| compound | space group | theory | result |
|---|---|---|---|
| tetragonal LaHf2Pd2 | I4/mmm | ML-r2SCAN | interband imaginary permittivity ε″ at 1.25 eV 23.6 |
| tetragonal VAg14Mg | P4/mmm | ML-r2SCAN | bulk resistivity × electron mean free path 18.3 ×10⁻¹⁶ Ω m² |
| orthorhombic ordered CeTe0.5Se0.5 | Cmcm | ML-r2SCAN | intensity reflection coefficient at 450 nm 20.9 % |
| orthorhombic Ga8Fe29BPd21 | Cmce | ML-r2SCAN | ωp,min 3.26 eV |